Values estimated by a neural network (not calculations):

Q: What does ML-r²SCAN give for La2Pd4InAl (#164)?
A: The highest plasma frequency ω_p in any direction is 5.19 eV.